crystalline Zr3HfC4 gate electrode on amorphous SiO2 by ML-r2SCAN (remark: a learned potential made the glass; this method failed a lab check) -> effective work function 4.3 eV
Au3Zn on amorphous HfSiO4 by ML-r2SCAN (remark: a learned potential made the glass; this method failed a lab check) -> effective work function 4.6 eV
largely disordered Sc3V on amorphous Al2O3 by ML-r2SCAN (remark: a learned potential made the glass; this method failed a lab check) -> effective work function 3.3 eV
TaSi3 gate electrode on amorphous ZrO2 by ML-r2SCAN (remark: a learned potential made the glass; this method failed a lab check) -> effective work function 4.0 eV
crystalline HfAlC2 gate electrode on amorphous ZrO2, with 2 interfacial O atoms per nm² by ML-r2SCAN (remark: a learned potential made the glass; this method failed a lab check) -> effective work function 3.6 eV
crystalline Mo3TaN4 gate electrode on amorphous ZrO2 by ML-r2SCAN (remark: a learned potential made the glass; this method failed a lab check) -> effective work function 3.8 eV
crystalline Sn3Nb gate electrode on amorphous HfO2 by ML-r2SCAN (remark: a learned potential made the glass; this method failed a lab check) -> effective work function 4.2 eV
crystalline Mo3ScN4 gate electrode on amorphous SiO2 by ML-r2SCAN (remark: a learned potential made the glass; this method failed a lab check) -> effective work function 3.6 eV
RuTa on amorphous HfSiO4 with 2 O/nm² between them by ML-r2SCAN (remark: a learned potential made the glass; this method failed a lab check) -> effective work function 4.5 eV
Cd3La gate electrode on amorphous SiO2 by ML-r2SCAN (remark: a learned potential made the glass; this method failed a lab check) -> effective work function 3.4 eV
Ca3Al gate electrode on amorphous Al2O3 by ML-r2SCAN (remark: a learned potential made the glass; this method failed a lab check) -> effective work function 3.2 eV
TcPd on amorphous Al2O3 by ML-r2SCAN (remark: a learned potential made the glass; this method failed a lab check) -> effective work function 4.7 eV
Tl3Sn gate electrode on amorphous HfO2 by ML-r2SCAN (remark: a learned potential made the glass; this method failed a lab check) -> effective work function 3.9 eV
HfMn gate electrode on amorphous HfO2 by ML-r2SCAN (remark: a learned potential made the glass; this method failed a lab check) -> effective work function 3.5 eV
NiSn gate electrode on amorphous Al2O3, with 7 interfacial O atoms per nm² by ML-r2SCAN (remark: a learned potential made the glass; this method failed a lab check) -> effective work function 5.3 eV
Ti3Lu gate electrode on amorphous HfO2, with 7 interfacial O atoms per nm² by ML-r2SCAN (remark: a learned potential made the glass; this method failed a lab check) -> effective work function 3.4 eV
crystalline W3Zr on amorphous ZrO2 by ML-r2SCAN (remark: a learned potential made the glass; this method failed a lab check) -> effective work function 3.8 eV
Hf gate electrode on amorphous SiO2 by ML-r2SCAN (remark: a learned potential made the glass; this method failed a lab check) -> effective work function 3.7 eV
Ni3Cu gate electrode on amorphous Al2O3 by ML-r2SCAN (remark: a learned potential made the glass; this method failed a lab check) -> effective work function 4.4 eV
crystalline Mo3ZrC4 gate electrode on amorphous HfO2 by ML-r2SCAN (remark: a learned potential made the glass; this method failed a lab check) -> effective work function 4.2 eV
largely disordered Sn3Ru gate electrode on amorphous HfO2, with 4.5 interfacial O atoms per nm² by ML-r2SCAN (remark: a learned potential made the glass; this method failed a lab check) -> effective work function 4.7 eV
Pt3Ta gate electrode on amorphous Al2O3, with 4.5 interfacial O atoms per nm² by ML-r2SCAN (remark: a learned potential made the glass; this method failed a lab check) -> effective work function 5.5 eV
PtTl gate electrode on amorphous ZrO2 by ML-r2SCAN (remark: a learned potential made the glass; this method failed a lab check) -> effective work function 4.2 eV
crystalline AuCaC2 gate electrode on amorphous ZrO2 by ML-r2SCAN (remark: a learned potential made the glass; this method failed a lab check) -> effective work function 3.7 eV
Y3Ba on amorphous HfO2 by ML-r2SCAN (remark: a learned potential made the glass; this method failed a lab check) -> effective work function 3.2 eV
Al3Ag gate electrode on amorphous HfO2 by ML-r2SCAN (remark: a learned potential made the glass; this method failed a lab check) -> effective work function 3.4 eV
crystalline ReRu gate electrode on amorphous HfSiO4 by ML-r2SCAN (remark: a learned potential made the glass; this method failed a lab check) -> effective work function 4.7 eV
La gate electrode on amorphous Al2O3 by ML-r2SCAN (remark: a learned potential made the glass; this method failed a lab check) -> effective work function 3.5 eV
Co3Zn gate electrode on amorphous HfSiO4 by ML-r2SCAN (remark: a learned potential made the glass; this method failed a lab check) -> effective work function 4.2 eV
Ni3Pb gate electrode on amorphous Al2O3 by ML-r2SCAN (remark: a learned potential made the glass; this method failed a lab check) -> effective work function 4.2 eV
largely disordered HfNi on amorphous Al2O3 by ML-r2SCAN (remark: a learned potential made the glass; this method failed a lab check) -> effective work function 3.7 eV
TaSi3 gate electrode on amorphous HfO2, with 7 interfacial O atoms per nm² by ML-r2SCAN (remark: a learned potential made the glass; this method failed a lab check) -> effective work function 3.9 eV